Estimates, from a fitted model

Table. ML-estimated elastic modulus [GPa].
Zr0.6Nb0.4C 460
Sc1.73Yb0.27Ge2O7 180
BH₁₀C₂N 14
V4Ti6Sn7O3 160
V₀.₉₄Cr₀.₀₆Ni₃ 260
ZrAs₂O₇ 110
Zr₂.₁Ni₂Sn₀.₉ 180
Hf6AlSiC4 300
TiZrInN 210
Cu₁.₇Dy₀.₃ReB₄ 310
Y₀.₃La₀.₇MnFeGe₂ 140
Ta₀.₇₁Fe₀.₂₉ 250
F 9
hexagonal AlN₃Ta₄ (No. 194) 320
Zr₀.₆₆Ti₀.₃₄C₀.₉₁ 410
Ba₀.₄Sr₀.₆O 120